At the ML-DFT-HSE06 level, triclinic Ba₂Ag₃MoO₁₀ (P1̄, triclinic) shows an estimated band-gap energy of 1.30 eV. According to ML-DFT-HSE06, monoclinic U₃Ga₃Pt₂S₁₃ (C2/m, monoclinic) has an estimated band-gap energy of 1.48 eV. According to ML-GW (G₀W₀@r2SCAN), cubic SnBiAs₃S₈ (F4̄3m, cubic) has an estimated band-gap energy of 1.53 eV. At the ML-HSE06+D3 level, monoclinic As₂OSeS (P2₁/m, monoclinic) shows an estimated band-gap energy of 1.61 eV. According to ML-DFT-HSE06, tetragonal ordered Cd₀.₇₅Zn₀.₂₅Te (I4̄2m, tetragonal) has an estimated band-gap energy of 1.70 eV. At the ML-DFT-HSE06 level, orthorhombic HgIn₄Ge₄Si₅N₆ (Pmn2₁, orthorhombic) shows an estimated band-gap energy of 0.14 eV. According to ML-DFT-HSE06, Cs3ScBr6 (P-1) has an estimated band-gap energy of 4.69 eV. At the ML-DFT-HSE06 level, cubic SrLi₈Mg₂Sn (Pm3̄m, cubic) shows an estimated band-gap energy of 0.00 eV. At the ML-DFT-HSE06 level, triclinic Na₄InO₄ (P1̄, triclinic) shows an estimated band-gap energy of 2.91 eV. At the ML-DFT-HSE06 level, tetragonal Rb₂SeBr₇ (I4/mmm, tetragonal) shows an estimated band-gap energy of 0.07 eV. According to ML-GW (G₀W₀@r2SCAN), trigonal Ba₃₁YO₃₁N (P3̄, trigonal) has an estimated band-gap energy of 2.58 eV. At the ML-DFT-HSE06 level, rhombohedral GaSiTe (R3̄m, rhombohedral) shows an estimated band-gap energy of 1.19 eV. According to ML-DFT-HSE06, C14H15NO4 (P-1) has an estimated band-gap energy of 3.54 eV. According to ML-GW (G₀W₀@r2SCAN), CePu2Be12Si3N16 (P-1) has an estimated band-gap energy of 1.59 eV. At the ML-DFT-HSE06 level, Cs3AcNp2O8 (P-3m1) shows an estimated band-gap energy of 3.09 eV. According to ML-G0W0 with spin-orbit coupling, MgIn2SnN4 (R-3m) has an estimated band-gap energy of 1.70 eV. At the ML-DFT-HSE06 level, monoclinic Ti₂AlAgGeO₈ (C2/c, monoclinic) shows an estimated band-gap energy of 3.50 eV. According to ML-DFT-HSE06, Sr2La4At6Pb3 (P4/mmm) has an estimated band-gap energy of 0.00 eV. At the ML-DFT-HSE06 level, triclinic Ag₃Hg₆Sb₄As₃Se₉S₉ (P1̄, triclinic) shows an estimated band-gap energy of 1.75 eV. At the ML-DD-r2SCANH with spin-orbit coupling level, triclinic ZnAl₃SnP₅ (P1, triclinic) shows an estimated band-gap energy of 2.34 eV. According to ML-DFT-HSE06, TlAsS2 (Pc) has an estimated band-gap energy of 2.02 eV. At the ML-DFT-HSE06 level, monoclinic Sr₂MnFeF₉ (P2/c, monoclinic) shows an estimated band-gap energy of 2.90 eV. At the ML-DFT-HSE06 level, Ta15CrTe24 (P1) shows an estimated band-gap energy of 0.00 eV. According to ML-DFT-HSE06, rhombohedral CuSnO₃ (R3̄c, rhombohedral) has an estimated band-gap energy of 2.89 eV. At the ML-DFT-HSE06 level, triclinic BiMnC (P1̄, triclinic) shows an estimated band-gap energy of 0.00 eV. At the ML-DFT-HSE06 level, monoclinic SrH(O₂)₂ (C2, monoclinic) shows an estimated band-gap energy of 3.03 eV. According to ML-DFT-HSE06, monoclinic Pb₂VF₈ (C2/m, monoclinic) has an estimated band-gap energy of 3.32 eV. At the ML-G0W0 with spin-orbit coupling level, monoclinic BaB₄O₆F₂ (Cc, monoclinic) shows an estimated band-gap energy of 9.91 eV. According to ML-DFT-HSE06, HoTi4Te8 (Ama2) (remark: 4f levels left out) has an estimated band-gap energy of 0.09 eV. At the ML-DFT-HSE06 level, trigonal Zn₆Ga₁₀Ge₉N₂₆ (P3, trigonal) shows an estimated band-gap energy of 2.97 eV. At the ML-DFT-HSE06 level, monoclinic Hf₃BiTe₂Rh₃O₁₇ (C2/m, monoclinic) shows an estimated band-gap energy of 2.40 eV. At the ML-DFT-HSE06 level, tetragonal Rb₄Hg₃F₁₀ (I4/mmm, tetragonal) shows an estimated band-gap energy of 2.70 eV.